{"compound": "crystalline Ti3Nb/amorphous ZrO2 stack", "method": "ML-r²SCAN", "remark": "a learned potential made the glass", "unrelaxed work of separation [J/m^2]": 4.70}
{"compound": "crystalline Ta3Al/amorphous SiO2 stack", "method": "ML-r²SCAN", "remark": "a learned potential made the glass", "unrelaxed work of separation [J/m^2]": 2.38}
{"compound": "La3Cd/amorphous Al2O3 stack, with 7 O/nm² at the interface", "method": "ML-r²SCAN", "remark": "a learned potential made the glass", "unrelaxed work of separation [J/m^2]": 2.90}
{"compound": "Fe3Pt on amorphous ZrO2", "method": "ML-r²SCAN", "remark": "a learned potential made the glass", "unrelaxed work of separation [J/m^2]": 1.97}